Estimates for ideal, clean interfaces

| formula | method | work of separation [J m-2] |
|---|---|---|
| hexagonal NbSe$_2$(0001)/fcc Pd(111) | surrogate r2SCAN+rVV10 | 1.8 |
| tetragonal MoSi$_2$(001)/orthorhombic Zr$_2$Se(100) | surrogate r2SCAN+rVV10 | 1.9 |